# A fitted model's guesses for real and hypothetical materials

Within ML-r2SCAN+U, the (001) facet of potassium scandium fluoride KScF6 (Pnma, no. 62) (from the bulk band edges) is found to have an ionization potential of 9.50 eV.
the (010) TiRaSi2O7 surface (Cmcm, no. 63) (from the bulk band edges) was studied in ML-HSE06, where its ionization potential equals 6.62 eV.
Within ML-r2SCAN+rVV10, the (110) Ba2Si2Te5 surface (Pna21, no. 33) (from the bulk band edges) is found to have an ionization potential of 4.99 eV.
Within ML-HSE06, the (31-2) facet of nickel titanium oxide Ni3TiO5 (C2/m, no. 12) (from the bulk band edges) is found to have an ionization potential of 6.32 eV.